Within ML-r²SCAN+U, AsScO3 (space group Pnma) (evaluated at temperature T = 300 K) is found to have an isotopically pure lattice thermal conductivity of 6 W/m·K.

Within ML-r²SCAN+U, thallium strontium fluoride (TlSrF3) (space group P63/mmc) (evaluated at temperature T = 300 K) is found to have an isotopically pure lattice thermal conductivity of 1.1 W/m·K.